In<sub>0.375</sub>Al<sub>0.625</sub>As<sub>0.4375</sub>Sb<sub>0.5625</sub>/Al<sub>0.25</sub>Ga<sub>0.75</sub>As<sub>0.3125</sub>Sb<sub>0.6875</sub> heterojunction, coherently strained to (001)-oriented InAs | ML-HSE06 + spin-orbit coupling (remark: this method failed a lab check) | valence band offset E<sub>v</sub>(first layer) − E<sub>v</sub>(second layer) -0.30 eV